# Estimates from a network trained on simulations for materials that may not exist

Calculations on InCu2(SeO4)2(OH)2 in C2/m with ML-r²SCAN shifted to the HSE06 gap yield a refractive index n (λ → ∞) of 1.89.